compound, theory, remark, low-frequency dielectric constant
amorphous silicon zirconium oxide (Si0.65Zr0.35O2), ML-r²SCAN, a learned potential made the glass, 8
a-MgLaOx (Mg:La = 51:49), ML-r²SCAN, a learned potential made the glass, 20
a-GaTaZrAlOx (Ga:Ta:Zr:Al = 59:24:13:4), ML-r²SCAN, a learned potential made the glass, 14
a-GaGeTe (atomic ratio Ga:Ge:Te = 25:25:50), ML-r²SCAN, a learned potential made the glass, 20
"a-Si–As–Te (19 at.% Si, 16 at.% As and 65 at.% Te)", ML-r²SCAN, a learned potential made the glass, 16
amorphous Ir68Sc32 oxide, ML-r²SCAN, a learned potential made the glass, 16
a-AlYTiOx (Al:Y:Ti = 64:31:5), ML-r²SCAN, a learned potential made the glass, 12
amorphous Sb25S58Ge17, ML-r²SCAN, a learned potential made the glass, 13
amorphous Hf76Y15La9 oxynitride with 24% N, ML-r²SCAN, a learned potential made the glass, 22
amorphous In-doped SnO2 (8 cation % In), ML-r²SCAN, a learned potential made the glass, 15
a-BiZrSiOx (Bi:Zr:Si = 64:26:10), ML-r²SCAN, a learned potential made the glass, 24
a-ZnTiOx (Zn:Ti = 64:36), ML-r²SCAN, a learned potential made the glass, 19